Estimated by a model fitted to DFT

{"formula": "I4/mmm WSi2(001) on R3m KBrO3(11-20)", "xc": "ML-predicted r2SCAN+rVV10", "remark": "this method failed a lab check: work of separation", "work of separation [J/m²]": 3.17}
{"formula": "CoGa₃ (100) on TiRe (100)", "xc": "ML-predicted r2SCAN+rVV10", "work of separation [J/m²]": 4.28}